Surrogate-model predictions

Compound; Method; Remark; Ideal work of separation [J/m^2]
P4/mmm MnGa(001) on I4/mmm TiAl3(101); surrogate r2SCAN+rVV10; -; 3.49
Pd3Sn(111)/Pd5B2(100) stack; surrogate r2SCAN+rVV10; -; 2.93
Cr3C2(001)/NbC(100) stack; surrogate r2SCAN+rVV10; -; 3.54
Fe(110)/NbRu(111) stack; surrogate r2SCAN+rVV10; -; 4.51
Cu(111)/CsH(100) stack; surrogate r2SCAN+rVV10; this method failed a lab check: work of separation; 0.91
Ba(110)/fluorite-type CaF2(111) interface; surrogate r2SCAN+rVV10; this method failed a lab check: a work of adhesion's change between two substrates; 0.41
Fm-3m PtIn2(111) on F-43m CdTe(111)A; surrogate r2SCAN+rVV10; this method failed a lab check: work of separation; 0.89
P63/mmc AlTi4N3(0001) on Fm-3m SrF2(111); surrogate r2SCAN+rVV10; this method failed a lab check: work of separation; 0.77